Machine-learning estimates for possibly hypothetical materials (not simulated directly).

Q: What does ML-HSE06 give for KSrCl3 (space group Pnma)?
A: The predicted band gap E<sub>g</sub> is 6.76 eV.

Q: What does ML-HSE06 give for a (10-1)-oriented surface of AuBaO<sub>6</sub>Se<sub>2</sub> (space group C2/c) (from the bulk band edges)?
A: The ionization energy is 6.48 eV.

Task: estimate the ML-r²SCAN result for the (210) surface of PaCoGe (space group F-43m) (from the bulk band edges).
Answer: ionization energy 3.81 eV

Q: What does ML-r²SCAN give for lutetium magnesium germanide (Lu<sub>2</sub>MgGe<sub>2</sub>) (space group P4/mbm)?
A: The ħω_p is 2.93 eV.

Task: estimate the ML-r²SCAN result for rubidium actinium niobium oxide (RbAcNb<sub>2</sub>O<sub>7</sub>) (space group R-3m).
Answer: elastic shear modulus 48.4 GPa

Q: What does ML-r2SCAN with HSE06 band edges give for the Ca<sub>5</sub>Si<sub>3</sub>/3C-SiC(001) interface (remark: this method failed a lab check)?
A: The n-type SBH is 0.46 eV.

Q: What does ML-r²SCAN give for beryllium vanadium nitride (Be<sub>5</sub>VN<sub>5</sub>) (space group C2/m)?
A: The B<sub>0</sub> is 228 GPa.

Q: What does ML-HSE06 give for silver tantalum selenide (Ag<sub>3</sub>TaSe<sub>4</sub>) (space group P-43m)?
A: The optical dielectric constant is 4.80.

Q: What does ML-r2SCAN+rVV10 give for melt-quenched amorphous SbTeS (atomic ratio Sb:Te:S = 5:39:56) (remark: a learned potential made the glass)?
A: The formation energy is 0.10 eV atom⁻¹.

Q: What does ML-r2SCAN+rVV10 give for the Cu(100)/1L HfSe<sub>2</sub> contact?
A: The unrelaxed work of adhesion is 0.94 J m⁻².

Task: estimate the ML-r²SCAN result for the Ca-Pt-In compound Ca<sub>2</sub>Pt<sub>4</sub>In<sub>5</sub> (space group Fmmm).
Answer: predicted band gap E<sub>g</sub> 0.00 eV

Q: What does an ML model of a learned potential give for amorphous Si45Al34Ta21 oxynitride with 25% N?
A: The mass density (ρ) is 3.97 g/cm³.